Calculated results with some random noise added

GaAs [F-43m], migration of interstitial hafnium, zinc-blende, charge +2, unpaired electrons: 2
functional: approximate HSE06
remark: The search reached its limit of time before it had tried every likely hop, so a lower path is likelier than usual; If the spin changes on the way, to 0 unpaired electrons, the barrier in r2SCAN could be as low as 0.98 eV; If the spin changes on the way, to 0 unpaired electrons, the barrier in HSE06 could be as low as 1.01 eV
hopping barrier for long-range diffusion (in all three dimensions): 2.18 eV

monoclinic HfO2, W substituting for Hf directly beside a single Mg atom replacing Hf
functional: approximate HSE06
neutral-state association energy: 4.39 eV

alpha-Al2O3 [R-3c], complex of Ga at a site normally held by Al and C substituting for O at nearest-neighbour separation
functional: approximate HSE06
remark: some electrons of Ga_Al(-2) may be the host's own
pair binding energy for a Fermi level at the conduction band's bottom: -0.29 eV

β-Ga2O3, vacant Ga site adjacent to substitutional Ti on the Ga site
functional: approximate HSE06
remark: the host may rearrange around v_Ga(-2); v_Ga can rearrange into a lower defect
binding energy for E_F pinned at mid-gap: 0.97 eV

4H-SiC, Ti on Si's site next to a vacancy of Si
functional: approximate HSE06
remark: Ti_Si–v_Si(-1) can rearrange into a lower defect; Ti_Si–v_Si can rearrange into a lower defect; v_Si can rearrange into a lower defect
Fermi-level-dependent binding energy at mid-gap: 0.4 eV

wurtzite GaN [P63mc], Al on Ga's site next to Mg on Ga's site
functional: approximate HSE06
neutral complex dissociation energy: 0.4 eV

wurtzite BeO, interstitial N atom with charge -1
functional: approximate r2SCAN
migration barrier (in all three dimensions): 1.76 eV

hafnon, HfSiO4, S on O moving with a neighbouring V_O [+2]
functional: approximate HSE06
kinetic barrier to long-range diffusion (in all three dimensions): 2.42 eV